Surrogate-model predictions

| Compound | Functional | Remark | Work of separation [J/m²] |
|---|---|---|---|
| tetragonal TiAlN$_2$(110) [rock salt (100)] on a hexagonal NiSb(10-11) substrate | ML-r2SCAN+rVV10 | - | 2.1 |
| cubic Ir(111) on a cubic BeSe(111)A substrate | ML-r2SCAN+rVV10 | this method failed a lab check: work of separation | 2 |
| cubic YZn(100) on a cubic MgAu(110) substrate | ML-r2SCAN+rVV10 | - | 2.3 |
| cubic YPt$_3$(110) on a cation-ordered rock-salt Li$_3$NbO$_4$(110) substrate | ML-r2SCAN+rVV10 | this method failed a lab check: work of separation | 1.3 |
| Sc(0001)/ScB$_2$(10−11) (aluminium diboride type) | ML-r2SCAN+rVV10 | this method has passed no lab check, and failed one on pairs that react | 3.1 |
| C2/m Pt3Si(10-1) on F-43m AlP(100) | ML-r2SCAN+rVV10 | this method failed a lab check: work of separation | 2.2 |
| tetragonal MnAl(001) on a tetragonal InGaP$_2$(100) [zincblende (110)] substrate | ML-r2SCAN+rVV10 | this method failed a lab check: work of separation | 2.4 |
| I41md NbP(001) on I-42d CuInS2(101) | ML-r2SCAN+rVV10 | this method failed a lab check: work of separation | 2.7 |
| FeB-type ZrGe(001) on a cubic GaP(110) substrate | ML-r2SCAN+rVV10 | this method failed a lab check: work of separation | 1.4 |
| I41/amd YSi2(001) on P-4m2 InGaP2(100) [zincblende (110)] | ML-r2SCAN+rVV10 | this method failed a lab check: work of separation | 1 |
| hexagonal ZrNi$_3$(10-10) on an orthorhombic AgCuS(100) substrate | ML-r2SCAN+rVV10 | this method failed a lab check: work of separation | 2.5 |
| Fm-3m YP(100) on I4/mmm In(110) | ML-r2SCAN+rVV10 | - | 0.8 |